Predictions of a model fitted to DFT for materials that may not exist.

crystal  method  remark  valence band offset E_v(first layer) − E_v(second layer) [eV]
In0.75Ga0.25As/In0.875Ga0.125As0.6875P0.3125 on InP(110)  ML-HSE06 + spin-orbit coupling  this method failed a lab check  0.13
InGaAs (In content 6.25%)–InGaP (In content 68.75%) heterointerface, coherently strained to (001)-oriented InP  ML-HSE06 + spin-orbit coupling  this method failed a lab check  0.47
InGaN (In content 18.75%)–Mg0.1875Cd0.1875Zn0.625O heterointerface, coherently strained to (0001)-oriented Al0.25Ga0.75N  ML-HSE06 + spin-orbit coupling  this method failed a lab check  0.21
Al0.5Ga0.5As0.25Sb0.75–AlGaSb (Al content 50%) heterointerface, coherently strained to (001)-oriented InAs  ML-HSE06 + spin-orbit coupling  this method failed a lab check  -0.10
InGaAs (In content 6.25%)–GaAsSb (Sb content 37.5%) heterointerface, coherently strained to (001)-oriented GaAs  ML-HSE06 + spin-orbit coupling  this method failed a lab check  -0.52
Si0.625Ge0.34375Sn0.03125–InAlP (In content 37.5%) heterointerface, coherently strained to (110)-oriented Si0.28125Ge0.71875  ML-HSE06 + spin-orbit coupling  this method failed a lab check  0.89
AlGaN (Al content 18.75%)–InAlN (In content 6.25%) heterointerface, coherently strained to (0001)-oriented AlN  ML-HSE06 + spin-orbit coupling  this method failed a lab check  0.56
GaSb/Al0.875Ga0.125As0.3125Sb0.6875 on InAs(110)  ML-HSE06 + spin-orbit coupling  this method failed a lab check  0.54
AlN–InGaN (In content 12.5%) heterointerface, coherently strained to (10−10)-oriented AlN  ML-HSE06 + spin-orbit coupling  this method failed a lab check  -1.09
SiGe (Ge content 37.5%)–MgS0.25Se0.5625Te0.1875 heterointerface, coherently strained to (110)-oriented GaAs  ML-HSE06 + spin-orbit coupling  this method failed a lab check  1.44
Sn–SiSn (Sn content 3.125%) heterointerface, coherently strained to (001)-oriented Si0.53125Ge0.46875  ML-HSE06 + spin-orbit coupling  this method failed a lab check  0.87
AlGaAs (Al content 37.5%)–MgSTe (Te content 6.25%) heterointerface, coherently strained to (001)-oriented GaAs  ML-HSE06 + spin-orbit coupling  this method failed a lab check  1.68